Machine-learning estimates, not calculations

crystal & symmetry & system & theory & result \\
\hline
HfSiO4 & I41/amd & Ta on Hf's site next to interstitial H & ML-HSE06 & binding energy (Fermi energy at mid-gap, positive means attraction) -0.38 eV \\
wurtzite zinc oxide & P6$_3$mc, No. 186 & complex of a sodium-on-zinc substitution and a boron-on-zinc substitution & estimated HSE06 & binding energy (B$_{\mathrm{Zn}}^{•}$ + Na$_{\mathrm{Zn}}$′ ⇌ (B$_{\mathrm{Zn}}$-Na$_{\mathrm{Zn}}$)$^{×}$, positive means attraction) 0.79 eV \\
2H-MoS$_2$ & - & pair made of manganese in an interstitial position and tantalum on the molybdenum site (Mn$_{\mathrm{i}}$–Ta$_{\mathrm{Mo}}$) & ML-estimated HSE06 & binding energy (neutral pair from neutral constituents, positive means attraction) 1.85 eV \\
2H-AlN & - & pair made of iron in an interstitial position and titanium on the aluminum site (Fe$_{\mathrm{i}}$–Ti$_{\mathrm{Al}}$) & estimated HSE06 & binding energy (Fermi energy at the conduction band edge, positive means attraction) 0.85 eV \\
4H-SiC & - & pair made of antimony on the silicon site and indium on the carbon site (SbSi–InC) & ML-HSE06 & binding energy (In$_{\mathrm{C}}$′ + Sb$_{\mathrm{Si}}^{•}$ ⇌ (In$_{\mathrm{C}}$-Sb$_{\mathrm{Si}}$)$^{×}$, positive means attraction) 0.51 eV \\
2H-WSe2 & P63/mmc & Nb on W's site next to Ti on W's site & ML-predicted HSE06 & binding energy (Nb$_{\mathrm{W}}$′ + Ti$_{\mathrm{W}}$′ ⇌ (Nb$_{\mathrm{W}}$-Ti$_{\mathrm{W}}$)′′, positive means attraction) -0.53 eV \\
monoclinic HfO2 & P21/c & Si on Hf's site next to interstitial Na & surrogate HSE06 & binding energy (Si$_{\mathrm{Hf}}^{×}$ + Na$_{\mathrm{i}}^{•}$ ⇌ (Si$_{\mathrm{Hf}}$-Na$_{\mathrm{i}}$)$^{•}$, positive means attraction) 0.88 eV \\
hexagonal GaN & - & pair made of beryllium in an interstitial position and the nitrogen vacancy (Be$_{\mathrm{i}}$–V$_{\mathrm{N}}$) & ML-predicted HSE06 & binding energy (V$_{\mathrm{N}}^{•}$ + Be$_{\mathrm{i}}^{••}$ ⇌ (V$_{\mathrm{N}}$-Be$_{\mathrm{i}}$)$^{•••}$, positive means attraction) -0.49 eV \\
hexagonal La2O3 & P-3m1 & Fe on La's site next to interstitial H & surrogate HSE06 & binding energy (Fe$_{\mathrm{La}}$′′′ + H$_{\mathrm{i}}$′ ⇌ (Fe$_{\mathrm{La}}$-H$_{\mathrm{i}}$)′′′′, positive means attraction) 0.01 eV \\
InGaZnO$_4$ & P2/m, #10 & pair made of titanium on the gallium site and an indium-on-oxygen antisite defect (TiGa–InO), modeled as an ordered alloy & surrogate HSE06 & binding energy (In$_{\mathrm{O}}$′ + Ti$_{\mathrm{Ga}}^{•}$ ⇌ (In$_{\mathrm{O}}$-Ti$_{\mathrm{Ga}}$)$^{×}$, positive means attraction) 0.87 eV \\
monoclinic ZrO$_2$ & - & pair made of tungsten on the zirconium site and carbon on the oxygen site (WZr–CO) & ML-predicted HSE06 & binding energy (C$_{\mathrm{O}}$′′ + W$_{\mathrm{Zr}}^{×}$ ⇌ (C$_{\mathrm{O}}$-W$_{\mathrm{Zr}}$)′′, positive means attraction) 0.54 eV \\
wurtzite BeO & P63mc & Fe on Be's site next to Ta on Be's site & ML-predicted HSE06 & binding energy (Fe$_{\mathrm{Be}}^{×}$ + Ta$_{\mathrm{Be}}$′ ⇌ (Fe$_{\mathrm{Be}}$-Ta$_{\mathrm{Be}}$)′, positive means attraction) 1.87 eV \\
alpha-quartz SiO$_2$ & P3$_2$21, #154 & pair made of a silicon interstitial and nitrogen on the oxygen site (Si$_{\mathrm{i}}$–N$_{\mathrm{O}}$) & ML-estimated HSE06 & binding energy (N$_{\mathrm{O}}$′ + Si$_{\mathrm{i}}^{×}$ ⇌ (N$_{\mathrm{O}}$-Si$_{\mathrm{i}}$)′, positive means attraction) 1.17 eV \\
β-Ga2O3 & C2/m & interstitial Li next to interstitial O & ML-estimated HSE06 & binding energy (Li$_{\mathrm{i}}^{•}$ + O$_{\mathrm{i}}^{×}$ ⇌ (Li$_{\mathrm{i}}$-O$_{\mathrm{i}}$)$^{•}$, positive means attraction) 0.31 eV \\
zinc-blende GaAs & F$\bar{4}$3m, #216 & pair made of iron on the gallium site and cadmium on the gallium site (FeGa–CdGa) & ML-HSE06 & binding energy (Cd$_{\mathrm{Ga}}$′ + Fe$_{\mathrm{Ga}}^{×}$ + h⁺ ⇌ (Cd$_{\mathrm{Ga}}$-Fe$_{\mathrm{Ga}}$)$^{×}$, positive means attraction) 0.21 eV \\
alpha-Ge & - & pair made of substitutional antimony and substitutional boron (SbGe–BGe) & estimated HSE06 & binding energy (Fermi energy at the conduction band edge, positive means attraction) 0.34 eV \\
zinc-blende AlAs & F-43m & Ga on Al's site next to interstitial Na & ML-HSE06 & binding energy (Ga$_{\mathrm{Al}}^{×}$ + Na$_{\mathrm{i}}^{•}$ ⇌ (Ga$_{\mathrm{Al}}$-Na$_{\mathrm{i}}$)$^{•}$, positive means attraction) 0.06 eV \\
ordered Hf$_{0.5}$Zr$_{0.5}$O$_2$ & Pc, #7 & pair made of the zirconium vacancy and tungsten on the hafnium site (VZr–WHf), modeled as an ordered alloy & estimated HSE06 & binding energy (W$_{\mathrm{Hf}}$′′′′ + V$_{\mathrm{Zr}}$′′′′ ⇌ (W$_{\mathrm{Hf}}$-V$_{\mathrm{Zr}}$)′′′′′′′′, positive means attraction) -1.33 eV \\
diamond cubic Si & - & pair made of nickel in an interstitial position and substitutional silver (Ni$_{\mathrm{i}}$–Ag$_{\mathrm{Si}}$) & ML-predicted HSE06 & binding energy (Fermi energy at the conduction band edge, positive means attraction) 0.87 eV \\
cubic Y2O3 & Ia-3 & vacancy of Y next to interstitial Li & surrogate HSE06 & binding energy (neutral pair from neutral constituents, positive means attraction) 5.1 eV \\
bixbyite In$_2$O$_3$ & Ia$\bar{3}$, #206 & pair made of yttrium on the indium site and silver on the indium site (YIn–AgIn) & ML-estimated HSE06 & binding energy (Ag$_{\mathrm{In}}$′ + Y$_{\mathrm{In}}^{×}$ ⇌ (Ag$_{\mathrm{In}}$-Y$_{\mathrm{In}}$)′, positive means attraction) 0.13 eV \\
hexagonal BN & - & pair made of tin on the boron site and cadmium on the boron site (SnB–CdB) & ML-predicted HSE06 & binding energy (Fermi energy at the valence band edge, positive means attraction) -0.13 eV \\
tetragonal rutile SnO$_2$ & - & pair made of the tin vacancy and selenium on the oxygen site (VSn–SeO) & surrogate HSE06 & binding energy (Fermi energy at mid-gap, positive means attraction) 4.91 eV \\
rock-salt MgO & - & pair made of potassium in an interstitial position and arsenic on the oxygen site (K$_{\mathrm{i}}$–As$_{\mathrm{O}}$) & surrogate HSE06 & binding energy (As$_{\mathrm{O}}^{••}$ + K$_{\mathrm{i}}^{•}$ ⇌ (As$_{\mathrm{O}}$-K$_{\mathrm{i}}$)$^{•••}$, positive means attraction) -0.41 eV \\